NbSi (P31m) was studied in ML-r²SCAN, where its elastic stiffness C13 equals 128 GPa.

BiNa2O16SbW4 (P2/c) was studied in ML-r²SCAN, where its shear wave velocity equals 2.38 km s⁻¹.

Al6Ca2In3 (P-62m) was studied in ML-r²SCAN, where its rms electron group velocity at E_F equals 6.49 ×10⁵ m/s.

ClH12NO6Si8 (P-1) was studied in ML-r²SCAN+rVV10, where its energy difference between the first and second conduction bands equals 0.10 eV.

Within ML-r²SCAN+rVV10, Y2GeBr2 (R-3m) is found to have a Debye temperature from the mean phonon frequency of 253 K.

Within ML-r²SCAN+rVV10 shifted to the HSE06 gap, LaAuTe2 (P-421m) is found to have a double refraction for 589 nm light of 0.41.

Mg2O7V2 (C2/m) was studied in ML-r²SCAN, where its lattice vibrational free energy at 298 K equals 50 meV atom⁻¹.

Within ML-r²SCAN+SOC, AsBiCa6Sb2 (R3) is found to have a valence-band spin splitting Δ_v of 3.96 meV.